Within ML-DFT (r2SCAN), MgNi2RhB (space group P4/mmm, tetragonal) is found to have a single-crystal elastic constant C66 of 69.5 GPa.
Within ML-DFT (r2SCAN), BaTi2ZnSnGe3 (space group Pmma) is found to have a single-crystal elastic constant C66 of 57.7 GPa.
Within ML-DFT (r2SCAN), BiGaIr2S6 (space group P2_1/m, monoclinic) is found to have a single-crystal elastic constant C66 of 38.6 GPa.
Within ML-DFT (r2SCAN), Ca2Nb4BiRu2F2 (space group Amm2, orthorhombic) is found to have a single-crystal elastic constant C66 of 59.4 GPa.
Within ML-DFT (r2SCAN), Lu3Ir4Ge4 (space group Immm, orthorhombic) is found to have a single-crystal elastic constant C66 of 86.0 GPa.
Nb2YSnBi2 (space group Pm) was studied in ML-DFT (r2SCAN), where its single-crystal elastic constant C66 equals 49.7 GPa.
Within ML-DFT (r2SCAN), Sr3TiTc2Se2O7 (space group C2) is found to have a single-crystal elastic constant C66 of 66.5 GPa.
CuZrTiS4 (space group Imma, orthorhombic) was studied in ML-DFT (r2SCAN), where its single-crystal elastic constant C66 equals 30.8 GPa.
Within ML-DFT (r2SCAN), WNi3 (space group Pmmn, orthorhombic) is found to have a single-crystal elastic constant C66 of 80.5 GPa.
Au2P2Bi (space group I4/mmm, tetragonal) was studied in ML-DFT (r2SCAN), where its single-crystal elastic constant C66 equals 29.2 GPa.
Ta4NiPdSe8S4 (space group I-42m, tetragonal) was studied in ML-r2SCAN+rVV10, where its single-crystal elastic constant C66 equals 25.3 GPa.
Within ML-DFT (r2SCAN), Sr2Ca2GeBi (space group P4/mmm) is found to have a single-crystal elastic constant C66 of 30.4 GPa.